Rough figures, taken from calculations and perturbed at random

We ran approximate HSE06 on H atom at an interstitial site carrying total charge +1 in rock-salt MgO and found that its migration barrier (in all three dimensions) is 0.22 eV.

When Hf occupying one Si site paired with substitutional C on the O site at nearest-neighbour distance in alpha-quartz SiO2 (P3221) is calculated with approximate HSE06, the binding energy of the pair in charge state 0 is -0.38 eV.